Surrogate-model predictions

ML-estimated HSE06 hybrid DFT gives Na on Hf's site next to a vacancy of O in monoclinic HfO2 (P21/c) a binding energy for neutral pair from neutral constituents (energy released on pairing) of 6.95 eV.